Estimates, from a fitted model

For each compound: ML-estimated volume per atom [Å³]; ML-estimated formation enthalpy [eV/atom]; ML-estimated elastic modulus [GPa]; ML-estimated highest optical phonon frequency [cm^-1]; ML-estimated coefficient of thermal conductivity [W/(cm K)]
YbCuAs1.88P0.12: 18.1 -0.77 90 260 0.095
NaB(NH2)4: 9.1 -0.44 29.9 3939 0.0188
Bi3H6Ge3S3O14: 13.0 -1.30 61 1980 0.0137
TlTb3: 28 -0.36 62 127 0.065
Sr4AuPO: 28 -1.46 62 312 0.0103
Cr12NiC22H8O6: 10.6 -0.27 87 2436 0.057
KCaHC2F3: 14.0 -2.05 38.3 2329 0.0193
H4Br2NClO6 [Pnma]: 13.8 -0.32 16.8 3005 0.0106
RbCu3AsSe5: 24 -0.37 39.8 274 0.0091
FeGeNO2: 12.8 -1.15 120 946 0.058
CsSrFe2F9: 15.7 -3.05 54 629 0.0159
Eu2GaO4F [P2_1/c]: 13.3 -3.22 144 665 0.0377
CeFe2Pd: 16.9 -0.29 89 246 0.103
Na6CdSn2Se8: 27 -0.95 27.6 254 0.0075
HfH2C2O6: 11.0 -1.86 58 2726 0.0316
C9H9Ag2NO: 10.5 0.03 15.5 3387 0.0155